| compound | space group | theory | result |
|---|---|---|---|
| Ir6WTi (11-20) surface | P-6m2 | ML-RPBE | nitrogen adsorption energy calculated with the RPBE functional -0.76 eV |
| aluminum sulfide (0001) surface | R-3c | ML-RPBE | oxygen adsorption energy calculated with the RPBE functional 1.88 eV |
| Co4Fe3Si (213) surface | P4/mmm | ML-r2SCAN meta-GGA | fluorine adsorption energy calculated with the r²SCAN functional -1.19 eV |
| Ti2Lu10Ge2S9 (10-10) surface | P-62m | an ML model of the study of adsorption in HSE06+D4 (starting from r2SCAN's structures) | adsorption energy ΔE_O calculated with HSE06+D4 -2.82 eV |
| tungsten monoxide (10-10) surface | P63/mmc | ML-RPBE | hydrogen adsorption energy calculated with the RPBE functional -0.48 eV |
| NiIn6Zn2Y4Ca6Ge12 (11-20) surface | P-62m | ML-RPBE | RPBE Ead(COOH) -1.39 eV |
| Bi2Ca7SiO6 (100) surface | Ccce | an ML model of the study of adsorption in HSE06 (starting from r2SCAN's structures) | energy of adsorption of H2O from the Heyd–Scuseria–Ernzerhof (HSE06) functional -0.91 eV |
| Pt2Mg2Sb (001) surface | Immm | ML-RPBE | RPBE Ead(CO) -0.46 eV |